| compound | space group | case | functional | remark | result |
|---|---|---|---|---|---|
| InAs₀.₇₅P₀.₂₅/In₀.₆₂₅Al₀.₁₂₅Ga₀.₂₅As₀.₅P₀.₅ heterojunction, (001) orientation, at the in-plane lattice constant of InP | - | - | ML-HSE06 + SOC | this method failed a lab check | valence band discontinuity ΔEv (positive if higher in InAs₀.₇₅P₀.₂₅) 0.25 eV |
| NaPdH2 | P6/mmm | - | ML-r2SCAN | - | formation energy per atom -0.23 eV/atom |
| CeP2 | P21/c | - | ML-r2SCAN | - | shear modulus 51 GPa |
| Y₂CaO₄ | Pnma, #62 | interstitial Ca diffusion, ion charge: 2, path: the easiest | ML-HSE06 on a learned potential's paths | - | diffusion barrier 0.82 eV |
| a-SiO₂/a-HfO₂ (oxide layer: 75% Tb + 25% Tc) | - | - | ML-r2SCAN | a learned potential made the glass; this method failed a lab check; the HfO2 is largely crystalline | shift in threshold voltage -0.350 V |
| amorphous silicon-carbon-nitrogen-hydrogen (52 at.% Si, 13 at.% C, 11 at.% N and 24 at.% H, density 2.000 g/cm³) | - | - | ML-r2SCAN | a learned potential made the glass | low-frequency dielectric constant 10.2 |
| chalcopyrite-type CuPN₂(101) deposited on orthorhombic Sr₃GeO(100) | - | - | ML-r2SCAN+rVV10 | this method failed a lab check | separation work 2.38 J m-2 |
| Hg₂AgIn₃Ti₃S₈O₄ | P4mm, #99 | In-site vacancy (V_In) | ML-HSE06 | further charges may be stable | (+1/0) donor level above the valence band 0.34 eV |
| InNi₅Si | P4/mmm, #123 | - | ML-r2SCAN | - | formation energy per atom -0.20 eV/atom |
| rock-salt LaBi(100) on top of rhombohedral Al₂O₃(01-12) | - | - | ML-r2SCAN+rVV10 with HSE06 band edges | this method failed a lab check | electron Schottky barrier 3.53 eV |
| Fe₄VSi₂ | P4₂/mnm, #136 | - | ML-r2SCAN | - | formation energy per atom -0.19 eV/atom |
| YScO₃/NaTaO₃ heterojunction, (001) orientation, at the in-plane lattice constant of KTaO₃ | - | - | an ML model of a dielectric-dependent hybrid + SOC | this method failed a lab check | conduction band discontinuity ΔEc (positive if higher in NaTaO₃) -2.55 eV |